Every entry in this file is a machine-learned estimate of what the listed functional would return, not a calculated or measured result. Some random noise has been added.

Modelling the Nb interstitial at the boundary between Si(001) and a film of amorphous Hf0.5Zr0.5O1.45N0.36 (remark: an idealized interface; a learned potential made the glass) with estimated r2SCAN, one finds that the segregation energy (negative when the best interface site is more stable than a site inside the semiconductor) is -1.8 eV.
Next is a single Hf interstitial at the interface that Ge(001) forms with Al (fcc) (remark: an idealized interface), where estimated r2SCAN puts the segregation energy (best interface site versus semiconductor bulk, negative values favour pile-up) at about -3.1 eV.
System: an interstitial N atom located at the Si(110)/MoN boundary (remark: an idealized interface); functional: estimated r2SCAN; segregation energy (energy change on moving the dopant from inside the semiconductor to its most stable interface site): -1.77 eV.
For the Mg-on-Si substitution located at the Si(111)/ZrGe boundary (remark: an idealized interface), estimated r2SCAN gives the interface segregation energy as -3.2 eV.
Estimated r2SCAN segregation energy (dopant energy at the best interface site minus that inside the semiconductor) for interstitial Ru at the buried interface of TiGa3-covered Si(001) (remark: an idealized interface): -2.3 eV.
With exchange and correlation described by estimated r2SCAN, the dopant segregation energy for an extra Ta atom between lattice sites at the interface that Si(001) forms with amorphous Hf0.5Zr0.5O1.45N0.36 (remark: an idealized interface; a learned potential made the glass) is -1.90 eV.
For reference, the estimated r2SCAN segregation energy (energy change on moving the dopant from inside the semiconductor to its most stable interface site) for the Zn-on-Si substitution at the plane of contact between NbC and Si(001) (remark: an idealized interface) is -1.72 eV.
Applied to As substituting for Ge at the buried interface of Ir2Si-covered Ge(111) (remark: an idealized interface), estimated r2SCAN gives the solute segregation energy (energy with the dopant at its preferred interface site less that with it in the semiconductor) as about -0.9 eV.
The entry for interstitial Ag at the Si(001) face beneath a layer of amorphous In0.8Nb0.2O1.7 (remark: an idealized interface; a learned potential made the glass) records the estimated r2SCAN dopant segregation energy (positive if the dopant prefers the semiconductor interior to every interface site) as -1.6 eV.
Note that the estimated r2SCAN interfacial segregation energy (energy at the preferred interface site, taking the semiconductor interior as zero) for the Be-on-Si substitution at the NbGe2/Si(111) interface (remark: an idealized interface) is -1.60 eV.
